Compound, Symmetry, Case, Method, Remark, Result
triclinic ordered In0.5Ga1.5O3, P-1, temperature: 300, ML-r2SCAN meta-GGA, -, mean lattice thermal conductivity with one isotope of each element at 300 K by the Boltzmann equation in r2SCAN 12.2 W/(m K)
cubic PbS(100) contacted by cubic Co2MnGe(100), -, -, ML-r2SCAN+rVV10 with HSE06 band edges, this method failed a lab check, electron barrier -0.10 eV
orthorhombic HfTe2O (1 0 0) surface, Cmmm, -, ML-r2SCAN+rVV10, -, surface energy 0.21 J/m2
Ir(111)/single-layer PbI2, -, -, ML-r2SCAN+rVV10 with HSE06 band edges, this method failed a lab check, electron barrier 0.38 eV
amorphous Si0.9Mg0.1O1.9 deposited on InGaSb2, -, -, ML-r2SCAN with hybrid band edges, a learned potential made the glass; this method failed a lab check, electron barrier 4.36 eV
orthorhombic TiNi14As, Amm2, -, ML-r2SCAN meta-GGA, -, bulk modulus 204 GPa
monolayer BiOI on As(0001), -, -, ML-r2SCAN+rVV10 with HSE06 band edges, this method failed a lab check, electron barrier -0.18 eV
trigonal La2YC2, P-3m1, -, ML-r2SCAN meta-GGA, -, mean linear thermal expansion at 300 K 9.1 ppm/K